Within ML-r²SCAN, trigonal Sr4ZrPdO8 (P3, No. 143) is found to have a SOC-corrected formation energy of -2.7 eV/atom.

monoclinic Pr2Nb4Ga2Cl2O15 (C2/m, No. 12) was studied in ML-r²SCAN, where its IR intensity of the most intense mode equals 4374 km/mol.

The (110) surface of Ag2BAlS4 (I-4) (from the bulk band edges) was studied in ML-r²SCAN, where its electron affinity equals 3.5 eV.

Cu2SnO4 (Pcca) was studied in ML-r2SCAN+U shifted to the HSE06 gap, where its direct absorption onset at α = 10 μm⁻¹ equals 3.4 eV.

Within ML-r²SCAN, monoclinic Sr4MgIn (C2/c, No. 15) is found to have a dip reflectance of 43 %.

Within ML-r²SCAN, tetragonal Ag6ZnAl (P4/mmm, No. 123) is found to have a C11 of 130 GPa.

orthorhombic KCa2Cu2 (Cmmm, No. 65) was studied in ML-r²SCAN, where its reflectivity (450 nm) equals 54 %.

Within ML-r²SCAN, hexagonal BNiCuIn (P-62m, No. 189) is found to have a reflectivity (633 nm) of 56 %.

Within ML-r²SCAN, Y2MnIr (Fm-3m) is found to have a density of 8.4 g cm⁻³.

tetragonal ScPdAg (P4/nmm, No. 129) was studied in ML-r²SCAN, where its imaginary dielectric function ε2 (interband only) at 0.75 eV equals 35.

Within ML-r2SCAN with HSE06 band edges, the Mg_Ga defect in cubic ordered In0.125Ga0.875As (F-43m, No. 216) (in the growth limit that most favours this defect) (remark: further charges may be stable) is found to have an E_form at the VBM (q = 0) of 0.8 eV.

The neutral Vac_Y defect in orthorhombic Y4PdS2 (Cmcm, No. 63) was studied in ML-r2SCAN+rVV10, where its vacancy-induced change in total magnetic moment equals 0.00 μB.